calcium hafnate/LaGa0.25Sc0.75O3 heterojunction grown on Ca0.5Pb0.5SnO3(001) / an ML model of a dielectric-dependent hybrid+SOC (remark: this method failed a lab check) / hole barrier from the first layer into the second: -0.48 eV
β-Al1.5Ga0.5O3/β-Al0.75In0.25GaO3 heterojunction grown on β-Al1.25In0.25Ga0.5O3(001) / an ML model of a dielectric-dependent hybrid+SOC (remark: this method failed a lab check) / hole barrier from the first layer into the second: -0.28 eV
β-Al1.25Ga0.75O3/β-Al1.5Ga0.5O3 on β-Ga2O3(−201) / an ML model of a dielectric-dependent hybrid+SOC (remark: this method failed a lab check) / hole barrier from the first layer into the second: 0.08 eV
β-Al1.25In0.25Ga0.5O3/β-Al0.25Ga1.75O3 heterojunction grown on β-Al1.25In0.5Ga0.25O3(−201) / an ML model of a dielectric-dependent hybrid+SOC (remark: this method failed a lab check) / hole barrier from the first layer into the second: -0.13 eV
LaAl0.5Lu0.5O3/CaSnO3 on SrHf0.75Ti0.25O3(001) / an ML model of a dielectric-dependent hybrid+SOC (remark: this method failed a lab check) / hole barrier from the first layer into the second: 0.99 eV
SrZr0.25Sn0.75O3/Ba0.5Ca0.5TiO3 heterojunction grown on KTaO3(001) / an ML model of a dielectric-dependent hybrid+SOC (remark: this method failed a lab check) / hole barrier from the first layer into the second: -0.91 eV
KNb0.75Sb0.25O3/lanthanum scandate heterojunction grown on Ba0.5Pb0.5SnO3(001) / an ML model of a dielectric-dependent hybrid+SOC (remark: this method failed a lab check) / hole barrier from the first layer into the second: 0.08 eV
β-Al0.25In0.5Ga1.25O3/β-AlIn0.25Ga0.75O3 heterojunction grown on β-Al0.75In0.25GaO3(010) / an ML model of a dielectric-dependent hybrid+SOC (remark: this method failed a lab check) / hole barrier from the first layer into the second: 0.23 eV
β-AlGaO3/β-Al0.25In0.25Ga1.5O3 heterojunction grown on β-Al0.75Ga1.25O3(001) / an ML model of a dielectric-dependent hybrid+SOC (remark: this method failed a lab check) / hole barrier from the first layer into the second: -0.18 eV
β-Al1.5Ga0.5O3/β-Ga2O3 heterojunction grown on β-Ga2O3(010) / an ML model of a dielectric-dependent hybrid+SOC (remark: this method failed a lab check) / hole barrier from the first layer into the second: -0.12 eV
Sr0.5Ca0.5TiO3/LaAl0.5Sc0.5O3 heterojunction grown on SrTiO3(001) / an ML model of a dielectric-dependent hybrid+SOC (remark: this method failed a lab check) / hole barrier from the first layer into the second: 0.26 eV
Ba0.5Ca0.5TiO3/silver tantalate heterojunction grown on KTa0.5Nb0.5O3(001) / an ML model of a dielectric-dependent hybrid+SOC (remark: this method failed a lab check) / hole barrier from the first layer into the second: -0.34 eV